Formula, Symmetry, System, Theory, Result
HfMn2Co3, Cmmm, -, ML-r2SCAN, rms band velocity at the Fermi level 3.65 ×10⁵ m/s
KCuUSe3, Cmcm, -, ML-HSE06, birefringence δ 0.562
Ag₃AsSe₃, No. 161, -, ML-r2SCAN shifted to the HSE06 gap, static electronic birefringence 0.197
GePO₃F, No. 14, -, ML-HSE06, sub-gap reflectivity R 0.0614
film of cubic diiridium phosphide (100) on tetragonal tellurium dioxide (101), -, -, ML-r2SCAN+rVV10, minimum interfacial distance 2.03 Å
ErVO4, I41/a, at 300 K, ML-r2SCAN, lattice heat diffusivity 2.58 mm²/s
Er₃Ga₇P₄, No. 156, -, ML-r2SCAN, elastic modulus 120 GPa
Y₁₂Ni₅Au, No. 71, -, ML-r2SCAN, unscreened free-carrier plasma energy ħω_p 1.68 eV